1. trigonal CaGeTeSe$_6$ in P312, native Te interstitial (Te$_{i}$): ML-HSE06 hybrid DFT (remark: further charges may be stable) (1+/0) defect level above the top of the valence band 0.79 eV
2. hexagonal ordered CaAs$_{0.5}$P$_{0.5}$ in P$\bar{6}$m2, native P interstitial (P$_{i}$): ML-HSE06 hybrid DFT (remark: further charges may be stable) (1+/0) defect level above the top of the valence band 0.17 eV
3. orthorhombic ordered In$_{0.25}$Ga$_{0.25}$Al$_{0.5}$N in Pmn2$_1$, missing N atom (v$_{N}$): ML-DD-RSH-CAM (remark: further charges may be stable) (1+/0) defect level above the top of the valence band 3.73 eV
4. Ca4Bi2O in I4/mmm, O vacancy: ML-DD-RSH-CAM (remark: further charges may be stable) (1+/0) defect level above the top of the valence band 0.93 eV
5. KTlO2 in R-3m, Cl on O's site: ML-HSE06 hybrid DFT (remark: further charges may be stable) (1+/0) defect level above the top of the valence band 2.09 eV
6. orthorhombic PtGeSe in Pca2$_1$, substitutional Br on the Se site (Br$_{Se}$): ML-HSE06 hybrid DFT (remark: further charges may be stable) (1+/0) defect level above the top of the valence band 0.80 eV
7. rhombohedral NaTaF$_6$ in R$\bar{3}$, missing F atom (v$_{F}$): ML-DD-RSH-CAM (remark: further charges may be stable) (1+/0) defect level above the top of the valence band 8.97 eV
8. orthorhombic MgGe$_2$O$_5$ in Pbam, substitutional Sb on the Ge site (Sb$_{Ge}$): ML-r2SCAN with HSE06 band edges (remark: further charges may be stable) (1+/0) defect level above the top of the valence band 4.34 eV
9. tetragonal La$_3$YS$_6$ in P4/mbm, substitutional Cl on the S site (Cl$_{S}$): ML-HSE06 hybrid DFT (remark: further charges may be stable) (1+/0) defect level above the top of the valence band 1.56 eV
10. monoclinic ordered CdGeAs$_{1.5}$P$_{0.5}$ in C2, Ge antisite on the Cd site (Ge$_{Cd}$): ML-r2SCAN with HSE06 band edges (remark: further charges may be stable) (1+/0) defect level above the top of the valence band 0.71 eV
11. tetragonal ScVO$_4$ in I4$_1$/a, substitutional Mo on the vanadium site (Mo$_{V}$): ML-r2SCAN with HSE06 band edges (remark: further charges may be stable) (1+/0) defect level above the top of the valence band 3.24 eV
12. orthorhombic perovskite SrHfO$_3$ in Pnma, substitutional La on the Sr site (La$_{Sr}$): ML-r2SCAN with HSE06 band edges (remark: further charges may be stable) (1+/0) defect level above the top of the valence band 5.66 eV
13. trigonal Y$_2$O$_2$Se in P$\bar{3}$m1, native O interstitial (O$_{i}$): ML-r2SCAN with HSE06 band edges (remark: further charges may be stable) (1+/0) defect level above the top of the valence band 0.01 eV
14. trigonal BaMg$_2$P$_2$ in P$\bar{3}$m1, substitutional Al on the Mg site (Al$_{Mg}$): ML-HSE06 hybrid DFT (remark: further charges may be stable) (1+/0) defect level above the top of the valence band 1.77 eV
15. monoclinic ZnGaSe$_2$ in Pm, missing Se atom (v$_{Se}$): ML-r2SCAN with HSE06 band edges (remark: further charges may be stable) (1+/0) defect level above the top of the valence band 0.50 eV
16. AgScSe2 in I41/amd, Se on Sc's site: ML-HSE06 hybrid DFT (remark: further charges may be stable) (1+/0) defect level above the top of the valence band 0.17 eV
17. Ca2P2S6 in P21/c, N on S's site: ML-r2SCAN with HSE06 band edges (remark: further charges may be stable) (1+/0) defect level above the top of the valence band 0.75 eV
18. AlCd5AgTe3Se4 in P1, Tb on Cd's site: ML-HSE06 hybrid DFT (remark: further charges may be stable; 4f levels left out) (1+/0) defect level above the top of the valence band 1.51 eV
19. orthorhombic Sr$_3$AlAs$_3$ in Cmce, substitutional N on the As site (N$_{As}$): ML-HSE06 hybrid DFT (remark: further charges may be stable) (1+/0) defect level above the top of the valence band 0.06 eV
20. cubic NiGe$_2$F$_6$ in Pa$\bar{3}$, native Ge interstitial (Ge$_{i}$): ML-r2SCAN with HSE06 band edges (remark: further charges may be stable) (1+/0) defect level above the top of the valence band 2.95 eV
21. CdPo in P63mc, interstitial Cd: ML-r2SCAN+rVV10 with HSE06 band edges (remark: further charges may be stable) (1+/0) defect level above the top of the valence band 0.42 eV
22. AgZn2AlTe4 in I-42m, Yb on Ag's site: ML-HSE06 hybrid DFT (remark: further charges may be stable) (1+/0) defect level above the top of the valence band 2.04 eV
23. orthorhombic Ga$_2$S$_3$ in Imm2, substitutional Br on the S site (Br$_{S}$): ML-r2SCAN with HSE06 band edges (remark: further charges may be stable) (1+/0) defect level above the top of the valence band 1.92 eV
24. cubic HfAuAl in F$\bar{4}$3m, substitutional Pt on the Al site (Pt$_{Al}$): ML-r2SCAN with HSE06 band edges (remark: further charges may be stable) (1+/0) defect level above the top of the valence band 0.51 eV